Rough figures, taken from calculations and perturbed at random

Task: estimate the approximate HSE06 hybrid DFT result for a tantalum-for-hafnium substitution paired with a nitrogen-for-oxygen substitution in o-hafnium oxide (Pca21) (remark: some electrons of N_O–Ta_Hf(-5) may be the host's own; N_O–Ta_Hf(-5) may not be converged; some electrons of N_O–Ta_Hf(-6) may be the host's own; N_O–Ta_Hf(-6) may not be converged).
Answer: transition level above valence band (-5/-6) 5.92 eV